Estimates for ideal, clean interfaces

I4/mcm Ta2Ni(101) on P4/mmm TiAl(101) was studied in ML-estimated r2SCAN+rVV10, where its ideal work of separation equals 4.2 J m⁻². Within ML-estimated r2SCAN+rVV10, Im-3m Cs(110) on I41/amd Sn(101) is found to have an ideal work of separation of 0.77 J m⁻². a NaBr(100) [Fm-3m]/HgCdTe2(001) [P-4m2] [zincblende (100)] junction was studied in ML-estimated r2SCAN+rVV10, where its ideal work of separation equals 0.21 J m⁻². Within ML-estimated r2SCAN+rVV10, a NaBr(100) [Fm-3m]/CuInTe2(001) [I-42d] junction is found to have an ideal work of separation of 0.13 J m⁻². a TiAl(110) [P4/mmm]/Cu3Ge(100) [Pmmn] junction was studied in ML-estimated r2SCAN+rVV10, where its ideal work of separation equals 2.83 J m⁻². Within ML-estimated r2SCAN+rVV10, Fm-3m CeO2(110) on I-4 Cu2ZnSnSe4(100) is found to have an ideal work of separation of 0.41 J m⁻². Im-3m Li(100) on P-62m Pt2Ge(10-10) was studied in ML-estimated r2SCAN+rVV10, where its ideal work of separation equals 2.78 J m⁻². a NbIr(101) [P4/mmm]/CsCuO(110) [Cmcm] junction was studied in ML-estimated r2SCAN+rVV10 (remark: this method failed a lab check: work of separation), where its ideal work of separation equals 0.66 J m⁻².